Sr3Ga5Cu3Pd6 (space group Amm2)
functional: ML-DFT-r2SCAN
resistivity ρ at 300 K: 30 μΩ·cm

RhIn2Sn (space group Cmcm)
functional: ML-DFT-PBEsol
resistivity ρ at 300 K: 28 μΩ·cm

LaTa4Ti2InW10 (space group P4/nmm)
functional: ML-DFT-r2SCAN
resistivity ρ at 300 K: 32 μΩ·cm

GeP2 (space group P-3m1)
functional: ML-PBEsol+SOC
resistivity ρ at 300 K: 14 μΩ·cm

Ti4N (space group Cmce)
functional: ML-DFT-r2SCAN
resistivity ρ at 300 K: 71 μΩ·cm

EuNi2 (space group Fd-3m)
functional: ML-DFT-PBEsol
resistivity ρ at 300 K: 21 μΩ·cm

ThNi2B2C (space group I4/mmm)
functional: ML-DFT-r2SCAN
resistivity ρ at 300 K: 25 μΩ·cm

GeBiIrRu (space group Cmm2)
functional: ML-DFT-PBEsol
resistivity ρ at 300 K: 41 μΩ·cm

ZrCuGe4 (space group I4/m)
functional: ML-DFT-r2SCAN
resistivity ρ at 300 K: 28 μΩ·cm

Pd3Ag2Ga8 (space group P2/m)
functional: ML-DFT-PBEsol
resistivity ρ at 300 K: 20 μΩ·cm

LaBe2N2 (space group I4/mcm)
functional: ML-DFT-r2SCAN
resistivity ρ at 300 K: 28 μΩ·cm

U2PdC2 (space group I4/mmm)
functional: ML-PBEsol+SOC
resistivity ρ at 300 K: 56 μΩ·cm

YAgIn5 (space group P4/mmm)
functional: ML-DFT-r2SCAN
resistivity ρ at 300 K: 20 μΩ·cm

Ti3FeB5 (space group P-62m)
functional: ML-DFT-r2SCAN
resistivity ρ at 300 K: 24 μΩ·cm

Al8Ni5Mo2Ir2Au (space group I4mm)
functional: ML-DFT-PBEsol
resistivity ρ at 300 K: 21 μΩ·cm

LuRhAl5 (space group P4/mmm)
functional: ML-DFT-r2SCAN
resistivity ρ at 300 K: 11 μΩ·cm

SrTi2C3 (space group Immm)
functional: ML-DFT-r2SCAN
resistivity ρ at 300 K: 37 μΩ·cm

Ba3La3Ni4 (space group P-3)
functional: ML-DFT-r2SCAN
resistivity ρ at 300 K: 190 μΩ·cm

LaSc5Ru4 (space group P4/mmm)
functional: ML-DFT-r2SCAN
resistivity ρ at 300 K: 15 μΩ·cm

La7V2Ni3P7Rh7 (space group P2/m)
functional: ML-DFT-r2SCAN
resistivity ρ at 300 K: 129 μΩ·cm

Ba4Sr3 (space group I4/mmm)
functional: ML-DFT-PBEsol
resistivity ρ at 300 K: 49 μΩ·cm

ZrAlSn2 (space group P4/nmm)
functional: ML-DFT-r2SCAN
resistivity ρ at 300 K: 28 μΩ·cm

Sr5Hf3Zr10Se6O12 (space group P-6m2)
functional: ML-DFT-r2SCAN
resistivity ρ at 300 K: 60 μΩ·cm

Pb3IrZn4 (space group P63/mmc)
functional: ML-DFT-r2SCAN
resistivity ρ at 300 K: 46 μΩ·cm